Calculated results with some random noise added

{"compound": "3C-SiC", "system": "Al atom occupying a Si site paired with a C vacancy", "method": "approximate HSE06", "equilibrium binding energy at mid-gap [eV]": 1.59}
{"compound": "bulk 2H-WS2", "system": "Nb on W's site next to interstitial H", "method": "approximate HSE06", "binding energy when E_F lies at the conduction band's bottom [eV]": 0.1}
{"compound": "ZnO", "system": "Pt_i carrying total charge +1, wurtzite, unpaired electrons: 1", "method": "approximate r2SCAN", "rate-limiting migration barrier (within the (0 0 1) plane) [eV]": 0.72}
{"compound": "HfO2", "space_group": "Pca21", "system": "C on O's site next to Ti on Hf's site", "method": "approximate HSE06", "binding energy (positive if they attract) (C_O(-2) + Ti_Hf(-2) → C_O–Ti_Hf(-4)) [eV]": -0.84}
{"compound": "α-Al2O3", "system": "Co(i)^+3", "method": "approximate r2SCAN", "remark": "At the highest saddle the closed shell isn't the lowest electronic state; If the spin changes on the way, to 4 unpaired electrons, the barrier in r2SCAN in the smaller cell could be as low as 4.15 eV; If the spin changes on the way, to 2 unpaired electrons, the barrier in r2SCAN could be as low as 3.87 eV; If the spin changes on the way, to 2 unpaired electrons, the barrier in HSE06 could be as low as 3.60 eV", "migration barrier (along [0 0 1]) [eV]": 5.01}
{"compound": "wurtzite AlN", "space_group": "P63mc", "system": "Ca atom occupying an Al site next to a Mg_Al substitution", "method": "approximate HSE06", "transition level above valence band (+1/0) [eV]": 0.19}
{"compound": "zinc-blende AlAs", "space_group": "F-43m", "system": "silicon atom occupying an aluminum site paired with the arsenic vacancy", "method": "approximate HSE06", "remark": "Si_Al–v_As can rearrange into a lower defect", "ε(0/-1) above the valence band maximum [eV]": 1.44}
{"compound": "monoclinic Ga2O3", "system": "complex of S at an O site and the O vacancy", "method": "approximate HSE06", "defect-pair binding energy for S_O(0) + v_O(+2) → S_O–v_O(+2) [eV]": 0.37}
{"compound": "alpha-quartz SiO2", "space_group": "P3221", "system": "Zr on Si's site next to interstitial Cu", "method": "approximate HSE06", "remark": "the host may rearrange around Zr_Si–Cu_i(-1)", "CBM-referenced depth of ε(+1/-1) [eV]": 2.22}
{"compound": "β-Si3N4", "system": "Mg in place of one Si atom next to Ti substituting for Si", "method": "approximate HSE06", "remark": "some electrons of Mg_Si–Ti_Si(-3) may be the host's own", "-2/-3 level below the conduction band minimum [eV]": 0.9}
{"compound": "cubic Sc2O3", "space_group": "Ia-3", "system": "Al on Sc's site next to a vacancy of O", "method": "approximate HSE06", "binding energy (positive if they attract) (Al_Sc(0) + v_O(-1) → Al_Sc–v_O(-1)) [eV]": 0.12}
{"compound": "HfZrO4", "space_group": "Pc", "system": "Al on Hf's site next to Ga on Hf's site, an ordered alloy", "method": "approximate HSE06", "remark": "the host may rearrange around Al_Hf–Ga_Hf(0)", "energy released by the reaction Al_Hf(0) + Ga_Hf(0) → Al_Hf–Ga_Hf(0) [eV]": 1.44}